Estimates, from a fitted model

For each compound: ML-estimated thermal conductivity [W m⁻¹ K⁻¹]; ML-estimated melting point [K]; ML-estimated θ_D [K]; ML-estimated elastic modulus [GPa]
InAl(ScO3)2, 6.5 2236 596 230
RuSbS4, 5.0 1097 284 80
DySiSb, 13.2 1590 304 120
AlTe, 7.9 1198 199 37
DyCo2P2, 23.9 1896 439 240
Cs3Y3Ga2O9, 1.95 1764 323 100
ZnGeP0.3As1.7, 4.93 1089 331 100
tetragonal Zr4N2Te5 (I4cm), 2.15 1697 219 75
Eu2Te3O12, 3.83 1417 349 130
Li2S2O7, 1.93 674 399 45
FeSe4Rh2, 2.07 1241 242 90
Zr2TiGeO8, 3.42 1886 536 190
Na6Mn2Fe3S4Se6, 1.49 1009 218 34
Cs3VFePO8, 1.38 1129 265 51
Ba3Ge2Te6, 0.69 1231 151 32
Y1.98Ho0.02Si2O7 (C2/m), 5.7 2165 561 180
Zn4Ge0.2Si0.8S6Co0.005, 2.55 1492 328 78
Eu3Sb2S8, 1.16 1282 233 58
Zr0.8Y0.2O1.926, 2.09 2427 555 220
KNiAs, 9.7 1108 218 43
BaNa2O2, 3.49 1558 375 90
Lu3Tl5O12, 3.21 1729 297 130
Rb3Bi2I6Cl3, 0.236 796 122 18
RhN (P63mc), 60 1735 436 240
Sn0.997S0.4Se0.6, 1.08 1067 199 49
MnBiPt, 13.8 1197 171 72
Li2Sn4.25In0.75, 25.8 581 182 39
MgNb2B3AsO12, 2.57 1365 534 140
KYSe2, 3.20 1719 256 62
Ho3TaSi3O13, 3.02 2012 498 210
CaFPbYSe3, 1.06 1462 233 72
CoSb2P2Se9, 1.41 784 172 34